Machine-learning estimates, not calculations

hexagonal Co(0001) with a tetragonal Fe2B(101) overlayer | ML-predicted r2SCAN+rVV10 | work of separation W_sep: 4.4 J m-2
Sc(0001)/B-ended MgB2(10−14) (aluminium diboride structure) | ML-predicted r2SCAN+rVV10 (remark: this method has passed no lab check, and failed one on pairs that react) | work of separation W_sep: 2.9 J m-2
F-43m ZnSe(100) on F-43m AlP(110) | ML-predicted r2SCAN+rVV10 | work of separation W_sep: 1 J m-2
cubic GaAs(111)B with an orthorhombic HfTe5(010) overlayer | ML-predicted r2SCAN+rVV10 (remark: this method failed a lab check: work of separation) | work of separation W_sep: 0.4 J m-2